A fitted model's guesses for possibly hypothetical materials (not simulated directly).

1. strontium calcium lanthanum oxide Sr₉Ca₃La₄O₁₈ (P-4m2): ML-HSE06 electronic permittivity 3.4
2. La₂Ni₃ on a Ge (111) substrate: ML-r²SCAN interface energy -1.6 J/m²
3. MgSi₂B₁₂(1 0 3) slab (Pnma): ML-RPBE adsorption energy of N by RPBE -0.9 eV
4. R-3c Ga2O3(10-11) on Pn-3m SiC2N4(100): ML-r2SCAN+rVV10 with HSE06 band edges valence offset (film less substrate) -1.5 eV
5. KNa₂PO₄ (Pmn2₁), point defect N_O: ML-r2SCAN with HSE06 band edges (remark: further charges may be stable) transition level above valence band (0/-1) 3.3 eV
6. Sn₄Te₃S (P6₃/mmc): ML-r²SCAN bulk modulus 38 GPa
7. K4Tl3MnO8 (C2/m), at 300 K: ML-r²SCAN isotopically pure lattice thermal conductivity 2.6 W/(m K)
8. zirconium tritelluride (P2₁/m): ML-r²SCAN phonon-limited resistivity at 300 K 64 μΩ cm
9. ZrSn(BO₃)₂ (R-3): ML-r²SCAN formation energy -2.6 eV/atom
10. SrLaSbTe (R3m), point defect Ca_Sr, optimal growth conditions for forming the defect: ML-r2SCAN+rVV10 with HSE06 band edges (remark: further charges may be stable) formation energy with Fermi level in mid gap 0.1 eV
11. Cu(RbF4)2 (C2/m): ML-r2SCAN+rVV10 and HSE06 electronic permittivity 2.5
12. Pd on AlGaN2(000-1): ML-r2SCAN with HSE06 band edges (remark: this method failed a lab check) electron barrier 2.4 eV
13. Ag₃Sn on a ZnO (0001) substrate: ML-r2SCAN with HSE06 band edges (remark: this method failed a lab check) electron barrier -0.2 eV
14. Sr2As2S6 (P21/c), I on S's site: ML-HSE06 (remark: further charges may be stable) transition level above valence band (+1/0) 1.9 eV
15. a-Sb₃₀Se₇₀: ML-r2SCAN with HSE06's shift (remark: a learned potential made the glass; this method failed a lab check) predicted Tauc gap 1.2 eV
16. F₂Ag₆Au (P-3m1), neutral point defect V_F, F-rich limit: ML-GGA-PBEsol formation energy 2.7 eV
17. PdNiAl2 (Cmcm), (010) surface: ML-r²SCAN adsorption energy of F by r2SCAN -1.3 eV
18. beryllium cadmium tin arsenide BeCdSn₂As₄ (I-4): ML-r2SCAN+rVV10 (remark: without LO-TO splitting) highest zone-center phonon frequency 477 cm-1
19. Pd₃Pb₃Bi₄ intermetallic (P-6): ML-r²SCAN plasma frequency 3.6 eV
20. FeSeS (P213), (210) surface, from the bulk band edges: ML-r2SCAN+rVV10 ionization energy 5.6 eV
21. CsRb₂MnSiBr₇(1 0 0) slab (Pnma): ML-r2SCAN+rVV10 ionization energy 5.1 eV
22. a-Al₀.₉₃Y₀.₀₇O₀.₇₇N₀.₄₉: ML-r2SCAN+rVV10 (remark: a learned potential made the glass) Young's modulus 181 GPa
23. hexagonal Ho (10-10)/cubic CoO (100) interface: ML-r2SCAN+rVV10 with HSE06 band edges (remark: this method failed a lab check; 4f levels left out) electron barrier 1.9 eV
24. a-SiO₂-Y₂O₃-Al₂O₃ (molar ratio 88.9:8.9:2.2): ML-HSE06 (remark: a learned potential made the glass) predicted gap with tail states 6.0 eV
25. two-layer GeO slab: ML-r2SCAN+rVV10 (remark: this method failed a lab check) work of separation 0.44 J/m²
26. film of orthorhombic GeS (100) on β-In₂S₃ (001): ML-r2SCAN+rVV10 with HSE06 band edges valence offset (film less substrate) 1.3 eV
27. Ta2O5 (P-1): ML-r²SCAN mean electron effective mass 1.4 m_e
28. CsRbPbSnBi₂(0 1 0) slab (P2₁2₁2₁): ML-r²SCAN surface energy 0.2 J/m2
29. AlSb/In₀.₁₈₇₅Al₀.₈₁₂₅As₀.₇₅Sb₀.₂₅, pseudomorphic on In₀.₇₅Al₀.₂₅As(001): ML-HSE06+SOC (remark: this method failed a lab check) hole barrier from the first layer into the second 0.4 eV
30. AgCd₂InSe₂S₂ (Cm): ML-HSE06 predicted band gap 0.9 eV
31. Tm3O4F (C2/c), (110) surface, from the bulk band edges: ML-r²SCAN (remark: 4f levels left out) ionization energy 5.9 eV
32. a-Zr₀.₅₃Al₀.₄₇O₀.₉N₀.₅₈: ML-r2SCAN+rVV10 (remark: a learned potential made the glass) Young's modulus 156 GPa